ML estimates for real and hypothetical materials (not simulated directly)

[ML-r2SCAN meta-GGA] Th2Ti2Ge3O4 (space group P4/mmm, no. 123): predicted E_gap = 0.00 eV
[ML-r2SCAN+rVV10] Si2TePd14Se7 (space group P21/m, no. 11): predicted E_gap = 0.00 eV
[ML-r2SCAN meta-GGA] Ag7Sn7SbAs9 (space group I-4, no. 82): predicted E_gap = 0.00 eV
[ML-r2SCAN+U] Na3Co(NO2)6 (space group R-3): predicted E_gap = 3.03 eV
[ML-r2SCAN meta-GGA] NaAuSnBi (space group P4/nmm, no. 129): predicted E_gap = 0.00 eV
[ML-r2SCANh] BaNa7Cd7InO13 (space group C2/c, no. 15): predicted E_gap = 2.15 eV
[ML-r2SCAN meta-GGA] FeRhSr6 (space group P4/mmm, no. 123): predicted E_gap = 0.00 eV
[ML-r2SCAN meta-GGA] Ni3Al2Si (space group C2/m): predicted E_gap = 0.00 eV